A mercury vacancy in HgBeTe2 (space group Pna21) (under the most favorable growth conditions for the defect) was studied in ML-r2SCAN with HSE06 band edges (remark: further charges may be stable), where its formation energy with Fermi level in mid gap equals 0.2 eV.

Within ML-r2SCAN meta-GGA, the (001) surface of Zr6AlFe2PdAu10 (space group Cmcm) is found to have a work function of 4.5 eV.

Within ML-r2SCAN meta-GGA, NaMgN (space group Pnma) is found to have a mean electron effective mass of 0.24 electron masses.

Y2Rh3AuZn2 (space group P4/mmm) was studied in ML-r2SCAN+rVV10, where its shear modulus equals 49 GPa.